Rough figures, taken from calculations and perturbed at random

Within approximate r2SCAN meta-GGA, migration of the In interstitial in TiO<sub>2</sub> (titanium dioxide) (space group P4<sub>2</sub>/mnm) (rutile, +3 charge state) (remark: In r2SCAN a form with the displaced host atom further from the guest, or the host further rearranged, lies up to 0.5 eV below the lowest compact form) is found to have an E<sub>m</sub> (3D) of 1.1 eV.